Properties predicted by machine learning for materials that may not exist (not calculations)

| formula | symmetry | case | method | remark | result |
|---|---|---|---|---|---|
| H11NNb13 | Pc | - | ML-r2SCAN+rVV10 | - | estimated E_gap 0.00 eV |
| Ge2S5Sr2 | P21/c | F-for-S substitution, Δμ at the growth limit of lowest defect ΔH_f | ML-r2SCAN+rVV10 with HSE06 band edges | further charges may be stable | energy of defect formation with the Fermi level at the gap centre 1.05 eV |
| a-Ba–Si–La–O (19.4 at.% Ba, 13.2 at.% Si, 8.7 at.% La and 58.8 at.% O) | - | - | ML-HSE | a learned potential made the glass | estimated band gap E_g including band-tail states 4.92 eV |
| CuLa3Ni8 | R3m | - | ML-r²SCAN | - | compression modulus 120 GPa |
| ordered Ca3Y2Te0.5S5.5 | C2/m | - | ML-r2SCAN+rVV10 | without LO-TO splitting | maximum zone-center phonon frequency (no LO-TO splitting) 311 1/cm |
| a-Ga–In–Zn–Sn–O (16.7 at.% Ga, 13.4 at.% In, 6.9 at.% Zn, 3.7 at.% Sn and 59.3 at.% O) | - | - | ML-r²SCAN | a learned potential made the glass | static relative permittivity ε_r 13.8 |
| P2SeY4 | R-3m | - | ML-r2SCAN+rVV10 | - | formation enthalpy -1.69 eV per atom |
| La3S6Sn | Cm | - | ML-r2SCAN and r2SCAN+rVV10 | - | low-frequency dielectric constant 17.9 |
| InLaSe3 | P21/m | - | ML-r²SCAN | - | average electron effective mass 0.48 mₑ |
| Os(0001)–single-layer PdS2 interface | - | - | ML-r2SCAN+rVV10 | - | rigid work of separation 2.79 J/m^2 |
| SrNiGe | P21/c | - | ML-r²SCAN | - | shear modulus of elasticity 26.3 GPa |
| Ba5Hf2N6 | P-1 | - | ML-r²SCAN | - | estimated E_gap 1.78 eV |
| Cu4P8Sn | I41/a | Cu vacancy, Δμ at the growth limit of lowest defect ΔH_f | ML-r2SCAN with HSE06 band edges | further charges may be stable | energy of defect formation with the Fermi level at the gap centre 0.54 eV |
| Al alloyed with B (T = 650 K) | - | - | ML-r²SCAN | - | free energy of grain boundary segregation -0.80 eV |
| CoF4Mg | P-1 | - | ML-r2SCAN+U | - | shear modulus of elasticity 43.8 GPa |
| CuSnSr | I4 | (1 1 0) slab | ML-r²SCAN | - | adsorption energy E_ads of H at the r2SCAN level -0.38 eV |